Estimates, from a fitted model

Columns: ML-estimated hardness [GPa]; ML-estimated characteristic Debye temperature [K]; ML-estimated total thermal conductivity [W/(m K)]
Tb3Bi5O12 | 4.37 290 1.5
TaLuSr2O6 | 8.6 420 2.9
GeC | 24.4 740 536
P2_1/c Sn2Ag4Te5 | 1.14 140 0.32
Ta1.5Mn1.5 | 9.1 390 48
AgTa2Cs3Se12 | 1.27 130 0.56
P6_3/mmc Ag0.2Pb0.8NiO2.06 | 5.0 270 2.2
Mg0.96Li0.04 | 0.60 400 110
PdK2H6 | 1.06 260 2.9
Zn2Mn2Gd | 3.33 280 14
Ge2Au | 4.20 240 18
BNiTi2 | 14.5 560 22
Ia-3 SnSe3O8 | 3.09 260 2.2
Al0.93B1.88Te0.12 | 14.7 780 71
Zn2Fe2LiC | 5.9 380 4.4
Rh3CuC | 4.64 350 22